Surrogate-model predictions

Compound, Theory, Remark, Result
YbPd(111)/hexagonal CdS(0001)A, estimated r2SCAN+rVV10, this method failed a lab check: work of separation, work of separation (WoS) 1.79 J/m^2
Co(0001) on top of calcite-type MgCO₃(101̄4), estimated r2SCAN+rVV10, this method failed a lab check: a work of adhesion's change between two substrates, interfacial cleavage energy 0.52 J/m^2
Tl(0001) on top of TiSi₂(001) (C54 type), estimated r2SCAN+rVV10, "this method has passed no lab check, and failed one on pairs that react", interfacial cleavage energy 1.25 J/m^2
Ta₂GaC(0001)/FePt(101), estimated r2SCAN+rVV10, -, work of separation (WoS) 5.09 J/m^2
MnAl(001)/NaH(100), estimated r2SCAN+rVV10, this method failed a lab check: work of separation, work of separation (WoS) 0.93 J/m^2
P63/mmc Sm(0001) on P21/m PbTi3O7(001), estimated r2SCAN+rVV10, this method failed a lab check: work of separation, work of separation (WoS) 2.97 J/m^2
Cu₃Au(111)/Ti₂C(111), estimated r2SCAN+rVV10, -, work of separation (WoS) 4.12 J/m^2
I4/mmm In(110) on Fm-3m LaS(100), estimated r2SCAN+rVV10, -, work of separation (WoS) 1.12 J/m^2
CuAl(001)/RbAu(110), estimated r2SCAN+rVV10, this method failed a lab check: work of separation, work of separation (WoS) 1.39 J/m^2
CaAg(010)/NbB₂(0001), estimated r2SCAN+rVV10, -, work of separation (WoS) 2.37 J/m^2
TiN(100)/PdCu₃(100), estimated r2SCAN+rVV10, -, work of separation (WoS) 1.96 J/m^2
TaRu(110)/Ni₂In₃(101̄0), estimated r2SCAN+rVV10, -, work of separation (WoS) 3.75 J/m^2
Nb₃Se₄(112̄0)/Pb(111), estimated r2SCAN+rVV10, -, work of separation (WoS) 0.74 J/m^2
Au(111)/RuAl(110), estimated r2SCAN+rVV10, -, work of separation (WoS) 3.08 J/m^2
MoB₂(101̄1)/WC(101̄0), estimated r2SCAN+rVV10, -, work of separation (WoS) 5.82 J/m^2
CuAu(110)/CsF(100), estimated r2SCAN+rVV10, this method failed a lab check: work of separation, work of separation (WoS) 0.32 J/m^2
hexagonal MoS₂(0001)/PbSb₂O₆(112̄0), estimated r2SCAN+rVV10, -, work of separation (WoS) 0.29 J/m^2
Nb₃Te(110)/Ba₃GeO(010), estimated r2SCAN+rVV10, this method failed a lab check: work of separation, work of separation (WoS) 1.59 J/m^2
CaCl₂(010)/4H SiC(101̄0), estimated r2SCAN+rVV10, -, work of separation (WoS) 0.87 J/m^2
Pnnm Zr2Se(100) on Pnma CuSbS2(001), estimated r2SCAN+rVV10, this method failed a lab check: work of separation, work of separation (WoS) 1.82 J/m^2
BaSrTi₂O₆(110) [perovskite (100)]/BaSnO₃(100), estimated r2SCAN+rVV10, -, work of separation (WoS) 2.88 J/m^2
cubic C(110)/BaSnO₃(110), estimated r2SCAN+rVV10, -, work of separation (WoS) 2.39 J/m^2
NbSb₂(001)/ErMg(111), estimated r2SCAN+rVV10, -, work of separation (WoS) 2.99 J/m^2
CaZn₂As₂(101̄1)/MgCN₂(011̄2), estimated r2SCAN+rVV10, -, work of separation (WoS) 0.43 J/m^2
Pbca ZnSb(001) on Pna21 ZnCl2(100), estimated r2SCAN+rVV10, -, work of separation (WoS) 0.67 J/m^2
P63/mmc Re(0001) on I4/mmm Ba2ZrO4(110), estimated r2SCAN+rVV10, this method failed a lab check: work of separation, work of separation (WoS) 1.45 J/m^2
hexagonal YSi₂(101̄0)/Ir(110), estimated r2SCAN+rVV10, -, work of separation (WoS) 5.02 J/m^2
Zr(101̄0)/Hf₂Ge(101), estimated r2SCAN+rVV10, -, work of separation (WoS) 3.71 J/m^2
Sn(100) on Mo2N(001) (anti-anatase structure), estimated r2SCAN+rVV10, "this method has passed no lab check, and failed one on pairs that react", interfacial cleavage energy 2.12 J/m^2
Fm-3m Pt(111) on P63/mmc Sc2O2S(0001), estimated r2SCAN+rVV10, this method failed a lab check: work of separation, work of separation (WoS) 0.99 J/m^2
CoSi₂(111)/Si₂CN₄(100), estimated r2SCAN+rVV10, this method failed a lab check: work of separation, work of separation (WoS) 1.32 J/m^2
NbAs(001)/GeAsSe(001), estimated r2SCAN+rVV10, this method failed a lab check: work of separation, work of separation (WoS) 2.16 J/m^2